Formula & Method & Remark & Young's modulus of elasticity [GPa] \\
\hline
amorphous Hf0.54La0.38Zr0.08Ox & ML-r2SCAN+rVV10 & a learned potential made the glass & 113 \\
amorphous B0.55Si0.31Ga0.14Ox & ML-r2SCAN+rVV10 & a learned potential made the glass & 39.7 \\
amorphous Si0.39Ca0.27Ge0.19Ti0.15Ox & ML-r2SCAN+rVV10 & a learned potential made the glass & 70 \\
amorphous Hf41Si40Co19 oxide & ML-r2SCAN+rVV10 & a learned potential made the glass & 95 \\